1. Ag1 Pt2 Y1 Zn2 [P-3m1, #164]: ML-r2SCAN formation energy -0.72 eV/atom
2. Ba1 Mg3 O12 P2 Ta1 [P-3, #147]: ML-r2SCAN+rVV10 formation energy -2.92 eV/atom